## TaV2 on SiGe(110)
ML-r2SCAN with HSE06 band edges results
remark: this method failed a lab check
barrier height Φ$_{Bn}$: 0.62 eV

## HfLi$_2$F$_8$ (space group P$\bar{3}$m1, No. 164)
ML-r2SCAN results
electron effective mass m*: 5.9 m_0

## Ti$_2$CCl$_2$–MoSSe monolayer (Se side down) interface
ML-r2SCAN+rVV10 with HSE06 band edges results
remark: this method failed a lab check
barrier height Φ$_{Bn}$: 1.10 eV

## lead monosulfide (PbS) (space group Fm$\bar{3}$m, No. 225), Sn-on-Pb substitution (Sn$_{Pb}$)
ML-HSE06 results
remark: further charges may be stable
acceptor level (0/1−) above E$_v$: 0.75 eV

## NbTe$_3$O$_9$ (space group Cc, No. 9)
ML-r2SCAN results
formation energy per atom: -1.45 eV atom⁻¹

## BaAg2SnS4 (space group I-42m), (110) surface
ML-r2SCAN+rVV10 results
γ$_{surf}$: 0.60 J m-2

## InRhSm (space group P$\bar{6}$2m, No. 189)
ML-r2SCAN results
bulk modulus B$_0$: 102 GPa

## GeTeSeS glass (atomic ratio Ge:Te:Se:S = 60:12:15:13)
ML-r2SCAN results
remark: a learned potential made the glass
ε$_s$: 23.2

## W$_3$HfKCsO$_{12}$ (space group P$\bar{1}$, No. 2), (111) surface plane
ML-r2SCAN results
γ$_{surf}$: 0.44 J m-2

## Ta$_7$Lu$_8$N$_6$ (space group R$\bar{3}$m, No. 166), neutral N vacancy (V$_{N}$), N-rich growth conditions
ML-r2SCAN results
ΔE$_f$: 4.20 eV

## junction between In$_{0.25}$Ga$_{0.75}$As and In$_{0.25}$Al$_{0.625}$Ga$_{0.125}$As$_{0.1875}$P$_{0.8125}$ on GaAs(110)
ML-HSE06 + SOC results
remark: this method failed a lab check
CBO (In$_{0.25}$Al$_{0.625}$Ga$_{0.125}$As$_{0.1875}$P$_{0.8125}$ − In$_{0.25}$Ga$_{0.75}$As): 0.31 eV

## Si$_{19.4}$La$_{11.3}$B$_{3.2}$W$_{1.4}$O$_{64.7}$ glass
ML-r2SCAN+rVV10 results
remark: a learned potential made the glass
E-modulus: 64 GPa